Surrogate-model predictions

| Compound | Space group | Case | Method | Result |
|---|---|---|---|---|
| polar orthorhombic HfO2 | - | first-neighbour pair formed by one H atom in an interstitial position and the N_i defect | ML-predicted HSE06 | pair binding energy (H_i(+1) + N_i(+2) → H_i–N_i(+3)) -0.12 eV |
| wurtzite AlN | P63mc | nearest-neighbor pair of an extra, interstitial Cr atom and I replacing a N atom | ML-predicted HSE06 | binding energy (positive if they attract) (I_N(0) + Cr_i(-1) → I_N–Cr_i(-1)) 0.97 eV |
| wurtzite GaN | - | complex of Na occupying one Ga site and the Ca_Ga substitutional defect at nearest-neighbour separation | ML-HSE06 | binding energy when E_F lies at mid-gap -0.66 eV |
| rutile TiO2 | P42/mnm | Si substituting for Ti immediately neighbouring P at a site normally held by O | ML-HSE06 | fixed-charge binding energy for P_O(+7) + Si_Ti(0) → P_O–Si_Ti(+7) 1.08 eV |
| cubic In2O3 | - | substitutional Mo on the In sublattice paired with Sc substituting for In | ML-estimated HSE06 | charge-conserving binding energy for Mo_In(+2) + Sc_In(0) → Mo_In–Sc_In(+2) 0.12 eV |
| bulk hexagonal BN | - | Zn on B's site next to interstitial Li | surrogate HSE06 | charge-neutral pair binding energy 5.41 eV |
| rock-salt MgO | - | Hf_Mg-C_i pair | surrogate HSE06 | complex binding energy with E_F at the conduction band's bottom 1.71 eV |
| quartz-type GeO2 | - | 1NN complex of the Na interstitial with Sr at a site normally held by Ge | estimated HSE06 | binding energy evaluated at the host's own trapped hole's level -0.9 eV |
| cubic Y2O3 | Ia-3 | Ca substituting for Y immediately neighbouring an extra Cl atom between lattice sites | ML-HSE06 | pair binding energy (Ca_Y(-1) + Cl_i(-1) → Ca_Y–Cl_i(-2)) 0.04 eV |
| diamond-cubic Ge | Fd-3m | F at an interstitial site paired with the Mn interstitial at nearest-neighbour distance | surrogate HSE06 | charge-neutral pair binding energy 1.36 eV |
| 3C-SiC | F-43m | S_Si-Be_i pair | ML-predicted HSE06 | binding energy of the 0 complex 1.53 eV |
| α-quartz SiO2 | - | Nb on Si's site next to Se on O's site | ML-estimated HSE06 | neutral binding energy 0.72 eV |
| wurtzite ZnO | - | Re_Zn-Te_O pair | ML-estimated HSE06 | binding energy for E_F pinned at mid-gap 0.28 eV |
| CuAu-I ordered InGaAs2 | P-4m2 | single Si atom replacing Ga paired with Ag at a site normally held by Ga at nearest-neighbour distance, an ordered alloy | ML-estimated HSE06 | fixed-charge binding energy for Ag_Ga(-1) + Si_Ga(+1) → Ag_Ga–Si_Ga(0) 0.38 eV |
| bulk 2H-MoS2 | - | Re_Mo-Ta_Mo pair | ML-predicted HSE06 | binding energy (positive if they attract) (Re_Mo(+1) + Ta_Mo(-1) → Re_Mo–Ta_Mo(0)) 0.36 eV |
| bulk 2H-WSe2 | - | 1NN complex of Li at an interstitial site with O occupying one Se site | ML-HSE06 | complex binding energy for total charge +1 0.01 eV |
| α-Al2O3 | - | C_Al substitution paired with Li at an Al site | surrogate HSE06 | binding energy (positive if they attract) (C_Al(+1) + Li_Al(+1) → C_Al–Li_Al(+2)) 1.34 eV |
| tetragonal SrTiO3 | - | single Cu interstitial and a single Li atom replacing Sr side by side | ML-HSE06 | binding energy of the +2 complex 1.09 eV |
| beta-Si3N4 | - | nearest-neighbour configuration of the V_N defect and the Ca-on-Si substitution | ML-HSE06 | binding energy for E_F pinned at the conduction band's bottom -0.49 eV |
| zinc-blende SiGe | - | bromine on the silicon site paired with a P_Ge substitution, an ordered alloy | estimated HSE06 | E_B (neutral) 1.25 eV |
| crystalline InGaZnO4, with Ga and Zn ordered in rows | - | Ge at a Ga site next to a Fe interstitial | surrogate HSE06 | pair binding energy (Ge_Ga(+1) + Fe_i(+2) → Ge_Ga–Fe_i(+3)) -0.74 eV |
| C | Fd-3m | In on C's site next to interstitial vanadium (V, which isn't a vacancy) | ML-estimated hybrid DFT (HSE06) | E_bind for In_C⁻ + vanadiumᵢ⁰ → (In_C–vanadiumᵢ)⁻ (positive if bound) 1.52 eV |
| zinc-blende GaAs | - | Cu on Ga's site next to Sr on Ga's site | ML-HSE06 | binding energy (positive if they attract) (Cu_Ga(-1) + Sr_Ga(-1) → Cu_Ga–Sr_Ga(-2)) 0.03 eV |
| monoclinic ZrO2 | - | Ni at a site normally held by Zr and substitutional Ge on the Zr site side by side | estimated HSE06 | neutral-state association energy 0.45 eV |